# Approximate values from a learned model (not simulated directly)

- monoclinic Rb2NaPuBr6 (P21/m, #11), at 300 K: ML-r²SCAN+U+rVV10 lattice contribution to thermal conductivity in the isotopically pure limit 0.4 W/mK
- monoclinic PdZrSeS (Cc, #9), at 300 K: ML-DFT (r2SCAN) lattice contribution to thermal conductivity in the isotopically pure limit 2.6 W/mK
- orthorhombic bismuth selenoiodide (BiSeI) (Pnma, #62), at 300 K: ML-r²SCAN+rVV10 lattice contribution to thermal conductivity in the isotopically pure limit 1.0 W/mK
- orthorhombic LuSc3W2N8 (Fddd, #70), at 300 K: ML-DFT (r2SCAN) lattice contribution to thermal conductivity in the isotopically pure limit 9 W/mK
- monoclinic Mg5InSi10O26 (C2, #5): ML-DFT (r2SCAN) average LTC at room temperature excluding isotope scattering, from r2SCAN Boltzmann transport calculations 2.8 W/mK
- Cd2MgSiSeS3 (Cm): ML-DFT (r2SCAN) average LTC at room temperature excluding isotope scattering, from r2SCAN Boltzmann transport calculations 3 W/mK
- orthorhombic Ca2HfO4 (Fddd, #70), at 300 K: ML-DFT (r2SCAN) lattice contribution to thermal conductivity in the isotopically pure limit 5 W/mK
- tetragonal DyCr3Ni5O11 (I41md, #109), at 300 K: ML-r²SCAN+U lattice contribution to thermal conductivity in the isotopically pure limit 7 W/mK
- YInO3 (P63cm): ML-DFT (r2SCAN) average LTC at room temperature excluding isotope scattering, from r2SCAN Boltzmann transport calculations 13 W/mK
- BaTa2O3(AsO4)2 (R-3c): ML-DFT (r2SCAN) average LTC at room temperature excluding isotope scattering, from r2SCAN Boltzmann transport calculations 1.5 W/mK
- trigonal Cd5Se4O (P3m1, #156): ML-DFT (r2SCAN) average LTC at room temperature excluding isotope scattering, from r2SCAN Boltzmann transport calculations 2.9 W/mK
- trigonal BaSiP2Se8 (P-3, #147), at 300 K: ML-r²SCAN+rVV10 lattice contribution to thermal conductivity in the isotopically pure limit 0.6 W/mK